| compound | method | unrelaxed separation energy per unit area [J/m²] |
|---|---|---|
| monolayer HfS2 on NbSe2 | ML-r²SCAN+rVV10 | 0.3 |
| 1L MoSe2 on an Y(0001) electrode | ML-r²SCAN+rVV10 | 2.0 |